Estimates, from a fitted model

For each compound: ML-estimated rigidity modulus [GPa]; ML-estimated thermal conductivity k [W/(m K)]
SRuCr2O8 56 5.3
PtBr2 (platinum dibromide) 8.7 3.78
TiSiB (P6_3/mmc, No. 194) 142 38.0
magnesium oxide Mg3O2 72 28.0
tantalum iridium carbide Ta3IrC (Pm-3m, No. 221) 124 14.2
Ni-Rh compound Ni0.65Rh0.35 94 87
iridium sulfide Ir3S 93 14.0
Sn3Ga2(SiO4)3 (Ia-3d, No. 230) 56 2.86
copper antimonide Cu6Sb5 33.7 28.5
ytterbium scandium sulfide YbScS3 36.6 1.85
calcium strontium titanium oxide Ca0.6Sr0.4TiO3 105 3.28
Sr3In(LaO3)3 (R-3, No. 148) 50 1.45
calcium dysprosium gallium oxide CaDy2Ga2O7 61 2.91
calcium samarium gallium oxide CaSm2Ga2O7 70 2.61
TmP (thulium monophosphide) 66 9.8
barium praseodymium magnesium oxide Ba2PrMg3O7 66 2.04
La-Bi-Pd compound La3Bi4Pd2 26.4 3.71
Nb2SiN 120 30.9
FeH2F5 19.1 3.30
Co3Sc2(SiO4)3 77 4.04
europium magnesium antimonide Eu2MgSb2 26.8 1.23
Zr-Ni-Sn compound Zr2.53Ni2Sn0.47 52 12.1
HfRu0.4835C0.4835 92 20.7
zirconium rhodium carbide Zr0.95Rh0.05C0.94 163 24.4
Zn-Bi compound Zn3Bi2 15.1 1.81
Fe0.97Ni0.03 76 68
CeInO3 59 4.10
Te2MoAs2Pd6 28.0 4.88
LiAlICl3 5.8 0.82
zirconium cobalt nickel germanide ZrCoNi2Ge2 79 6.8
BaLa5V3Ga2O19 44.9 1.83
Se0.05Xe0.95 2.23 1.40